Surrogate-model predictions

According to ML-estimated r2SCAN+rVV10, P63/mmc LiO(10-12) on F-43m AlP(110) has a work of separation of 2.68 J/m². At the ML-estimated r2SCAN+rVV10 level, a film of cubic Sr₃SnO (110) on cubic Ni (110) shows a work of separation of 1.93 J/m². According to ML-estimated r2SCAN+rVV10, Zr(0001) on NiGe(111) (MnP structure) (remark: this method has passed no lab check, and failed one on pairs that react) has a work of separation of 3.71 J/m². According to ML-estimated r2SCAN+rVV10, an Os (0001)/N-ended antiperovskite-type Ti₃AlN (111) stack (remark: this method has passed no lab check, and failed one on pairs that react) has a work of separation of 4.54 J/m². According to ML-estimated r2SCAN+rVV10, a film of orthorhombic ZrSi₂ (010) on cubic ZnSe (100) (remark: this method failed a lab check: work of separation) has a work of separation of 1.77 J/m². According to ML-estimated r2SCAN+rVV10, a film of tetragonal Pa (110) on cubic Al (111) has a work of separation of 2.69 J/m². At the ML-estimated r2SCAN+rVV10 level, a film of tetragonal Pa (110) on cubic ScS (100) shows a work of separation of 1.88 J/m². At the ML-estimated r2SCAN+rVV10 level, a film of cubic Pd₁₃Te₃ (111) on cubic RuTe₂ (111) (remark: this method failed a lab check: work of separation) shows a work of separation of 2.55 J/m². According to ML-estimated r2SCAN+rVV10, a film of tetragonal CoPt (100) on cubic HfB₁₂ (110) has a work of separation of 4.88 J/m². At the ML-estimated r2SCAN+rVV10 level, a film of hexagonal NiAs (10-10) on tetragonal CuGaSe₂ (101) (remark: this method failed a lab check: work of separation) shows a work of separation of 0.7 J/m². At the ML-estimated r2SCAN+rVV10 level, a Cr (110)/Co-ended FeSi-type CoSi (111) stack (remark: this method has passed no lab check, and failed one on pairs that react) shows a work of separation of 3.76 J/m². At the ML-estimated r2SCAN+rVV10 level, a film of tetragonal MoSi₂ (110) on tetragonal HfO₂ (101) (remark: this method failed a lab check: work of separation) shows a work of separation of 1.29 J/m². According to ML-estimated r2SCAN+rVV10, Ta(110) on Y-ended YB2(11−21) (aluminium diboride structure) (remark: this method has passed no lab check, and failed one on pairs that react) has a work of separation of 2.32 J/m². According to ML-estimated r2SCAN+rVV10, a film of hexagonal Ti (10-11) on trigonal Ba₃MgNb₂O₉ (01-11) (remark: this method failed a lab check: work of separation) has a work of separation of 3.1 J/m². According to ML-estimated r2SCAN+rVV10, a film of rhombohedral CuAlO₂ (01-12) on monoclinic TlAsS₂ (001) has a work of separation of 0.53 J/m². At the ML-estimated r2SCAN+rVV10 level, a film of tetragonal Nb₃B₂ (100) on tetragonal AgInSe₂ (101) (remark: this method failed a lab check: work of separation) shows a work of separation of 2.46 J/m². According to ML-estimated r2SCAN+rVV10, Pnma IrGe(001) on C2/c Ta2O5(100) (remark: this method failed a lab check: work of separation) has a work of separation of 0.84 J/m². At the ML-estimated r2SCAN+rVV10 level, Fm-3m Cu(110) on Fm-3m Cs2SnCl6(110) (remark: this method failed a lab check: work of separation) shows a work of separation of 0.81 J/m². According to ML-estimated r2SCAN+rVV10, a film of trigonal Ag₂F (10-10) on monoclinic TaSb₂ (10-1) has a work of separation of 1.01 J/m². At the ML-estimated r2SCAN+rVV10 level, a film of cubic V₃Sn (110) on hexagonal TiB₂ (10-11) shows a work of separation of 5.07 J/m². According to ML-estimated r2SCAN+rVV10, a film of hexagonal YGa₂ (0001) on orthorhombic Li₂PdO₂ (001) (remark: this method failed a lab check: work of separation) has a work of separation of 3.11 J/m². According to ML-estimated r2SCAN+rVV10, a film of hexagonal Ru (0001) on hexagonal Ni₃N (11-21) has a work of separation of 4.57 J/m². According to ML-estimated r2SCAN+rVV10, a film of rhombohedral RbLaO₂ (0001) on tetragonal CuInTe₂ (001) has a work of separation of 0.45 J/m². At the ML-estimated r2SCAN+rVV10 level, a film of hexagonal Ti₃Al (10-10) on orthorhombic SiSe₂ (110) (remark: this method failed a lab check: work of separation) shows a work of separation of 1.91 J/m².